Surrogate-model predictions

At the estimated HSE06 level, the complex formed by gallium substituting for molybdenum and an interstitial beryllium atom in molybdenite (MoS2) in P63/mmc, #194 shows a pairing energy (neutral defects, > 0 is attractive) of 3.52 eV.

According to ML-HSE06, S on O's site next to interstitial Mn in α-Al2O3 in R-3c has a pairing energy (S_O^{×} + Mn_i^{•••} ⇌ (S_O–Mn_i)^{•••}, > 0 is attractive) of 0.72 eV.

According to ML-predicted HSE06, the complex formed by tungsten substituting for lanthanum and an interstitial cobalt atom in rhombohedral perovskite LaAlO3 has a pairing energy (W_La^{•••} + Co_i^{••} ⇌ (W_La–Co_i)^{•••••}, > 0 is attractive) of -0.35 eV.

According to ML-predicted HSE06, Sn on Ti's site next to interstitial H in tetragonal SrTiO3 in I4/mcm has a pairing energy (Fermi energy at the conduction band edge, > 0 is attractive) of -0.12 eV.

At the ML-HSE06 level, the complex formed by a substitutional gold impurity and a substitutional platinum impurity in diamond cubic Si shows a pairing energy (Au_Si′ + Pt_Si′ ⇌ (Au_Si–Pt_Si)′′, > 0 is attractive) of 1.39 eV.

According to ML-predicted HSE06, the complex formed by lithium substituting for zirconium and an interstitial hydrogen atom in baddeleyite (ZrO2) has a pairing energy (Li_Zr′ + H_i^{•} ⇌ (Li_Zr–H_i)^{×}, > 0 is attractive) of 1.03 eV.

According to estimated HSE06, the complex formed by phosphorus substituting for arsenic and sulfur substituting for arsenic in zincblende AlAs has a pairing energy (neutral defects, > 0 is attractive) of 0.01 eV.

At the ML-predicted HSE06 level, the complex formed by boron substituting for gallium and carbon substituting for gallium in monoclinic Ga2O3 shows a pairing energy (neutral defects, > 0 is attractive) of 0.46 eV.

According to ML-HSE06, the complex formed by nitrogen substituting for oxygen and an interstitial carbon atom in wurtzite BeO in P63mc, #186 has a pairing energy (N_O′ + C_i′′ ⇌ (N_O–C_i)′′′, > 0 is attractive) of -0.78 eV.

According to estimated HSE06, the complex formed by titanium substituting for scandium and an interstitial cobalt atom in bixbyite Sc2O3 has a pairing energy (Ti_Sc^{×} + Co_i^{•} ⇌ (Ti_Sc–Co_i)^{•}, > 0 is attractive) of 0.37 eV.

At the ML-HSE06 level, the complex formed by magnesium substituting for silicon and a silicon-site vacancy in quartz (SiO2) in P3221, #154 shows a pairing energy (Mg_Si′ + V_Si^{×} ⇌ (Mg_Si–V_Si)′, > 0 is attractive) of 2.79 eV.

According to ML-HSE06, the complex formed by niobium substituting for zinc and interstitial zinc in zincite (ZnO) has a pairing energy (neutral defects, > 0 is attractive) of 0.14 eV.